crystal & functional & remark & ΔVt [V] \\
\hline
(Ga,Ba)Ox-inserted amorphous SiO2/HfO2 (inserted cations: 75% Ga, 25% Ba) & ML-r²SCAN & a learned potential made the glass; this method failed a lab check; the HfO2 is largely crystalline & -0.409 \\